Machine-learning estimates, not calculations

Calculations on a hexagonal Si3N4(10-10)/Ca3WO6(10-1) junction with ML-r2SCAN+rVV10 yield a work of separation per unit area of 2.57 J m-2.
With ML-r2SCAN+rVV10, we obtain for Fd-3m MgCu2(100) on Im-3m Cr(100) a work of separation per unit area of 3.15 J m-2.
With ML-r2SCAN+rVV10, we obtain for Fm-3m Ba2MgWO6(100) on P4/nmm PrOI(001) a work of separation per unit area of 0.38 J m-2.
Calculations on a Ho(0001)/YB2(10-11) junction with ML-r2SCAN+rVV10 yield a work of separation per unit area of 2.67 J m-2.
With ML-r2SCAN+rVV10, we obtain for a fcc Co(110)/Zn2SnO4(100) [spinel (110)] junction (remark: this method failed a lab check: work of separation) a work of separation per unit area of 1.99 J m-2.
With ML-r2SCAN+rVV10, we obtain for a PdSi(101)/Na(110) junction a work of separation per unit area of 1.51 J m-2.
Calculations on La(111) deposited on CaMoO4(112) with ML-r2SCAN+rVV10 (remark: this method failed a lab check: a work of adhesion's change between two substrates) yield an interface separation energy of 1.68 J m-2.
With ML-r2SCAN+rVV10, we obtain for a RuSi(100)/SnSe(010) [Cmcm] junction a work of separation per unit area of 1.37 J m-2.
Calculations on a Ni3B(010)/TmTl(111) junction with ML-r2SCAN+rVV10 yield a work of separation per unit area of 3.63 J m-2.
Calculations on a TiB(210)/Hf2S(0001) junction with ML-r2SCAN+rVV10 yield a work of separation per unit area of 3.77 J m-2.
Calculations on a Rh(110)/Pt3Ge(211) junction with ML-r2SCAN+rVV10 yield a work of separation per unit area of 3.97 J m-2.
Calculations on a CoPt(001)/PdGa(100) junction with ML-r2SCAN+rVV10 yield a work of separation per unit area of 3.23 J m-2.
With ML-r2SCAN+rVV10, we obtain for a Ta2Si(112)/K2S(111) junction (remark: this method failed a lab check: work of separation) a work of separation per unit area of 1.24 J m-2.
Calculations on a ZrNi3(10-10)/SrMg(100) junction with ML-r2SCAN+rVV10 yield a work of separation per unit area of 2.77 J m-2.
With ML-r2SCAN+rVV10, we obtain for Ag(001) deposited on YF3(010) (remark: this method failed a lab check: a work of adhesion's change between two substrates) an interface separation energy of 0.4 J m-2.
With ML-r2SCAN+rVV10, we obtain for a Cu3Sn(001)/Tm(10-10) junction a work of separation per unit area of 2.9 J m-2.
With ML-r2SCAN+rVV10, we obtain for Fe(110) deposited on YF3(111) (remark: this method failed a lab check: a work of adhesion's change between two substrates) an interface separation energy of 0.89 J m-2.
With ML-r2SCAN+rVV10, we obtain for an α-W(110)/RuB2(110) junction a work of separation per unit area of 5.27 J m-2.
Calculations on a SrTl(110)/Ba2NF(01-12) junction with ML-r2SCAN+rVV10 (remark: this method failed a lab check: work of separation) yield a work of separation per unit area of 0.37 J m-2.
With ML-r2SCAN+rVV10, we obtain for Pnma SrNbO3(101) on F-43m BN(100) (remark: this method failed a lab check: work of separation) a work of separation per unit area of 2.44 J m-2.
Calculations on a ScAl3(110)/Nb5Si3(110) junction with ML-r2SCAN+rVV10 yield a work of separation per unit area of 3.24 J m-2.
With ML-r2SCAN+rVV10, we obtain for a SrAg5(11-21)/K(110) junction a work of separation per unit area of 0.75 J m-2.
Calculations on Pm-3m PaIr3(111) on Pm-3m NdB6(111) with ML-r2SCAN+rVV10 yield a work of separation per unit area of 3.94 J m-2.
With ML-r2SCAN+rVV10, we obtain for a HfB2(10-11)/Ti(0001) junction a work of separation per unit area of 4.84 J m-2.
Calculations on a Pd(110)/Ti3AlC(111) junction with ML-r2SCAN+rVV10 yield a work of separation per unit area of 5.01 J m-2.
With ML-r2SCAN+rVV10, we obtain for a ZrGe(010)/ScRh3(100) junction a work of separation per unit area of 4.33 J m-2.
With ML-r2SCAN+rVV10, we obtain for Fm-3m Ac(100) on Pmc21 InGaN2(110) [wurtzite (10-10)] (remark: this method failed a lab check: work of separation) a work of separation per unit area of 2.23 J m-2.
With ML-r2SCAN+rVV10, we obtain for a Ni3Si(100)/Fe2B(101) junction a work of separation per unit area of 4.71 J m-2.
Calculations on a SrGa4O7(100)/PbO(100) junction with ML-r2SCAN+rVV10 yield a work of separation per unit area of 0.61 J m-2.
Calculations on a Hf3Al3C5(0001)/Ag2SO4(001) junction with ML-r2SCAN+rVV10 (remark: this method failed a lab check: work of separation) yield a work of separation per unit area of 2.64 J m-2.
With ML-r2SCAN+rVV10, we obtain for a Ge2As2Te5(0001)/ZnTe(111)A junction a work of separation per unit area of 0.33 J m-2.
Calculations on an YNi2(110)/HfSi2(010) junction with ML-r2SCAN+rVV10 yield a work of separation per unit area of 4.15 J m-2.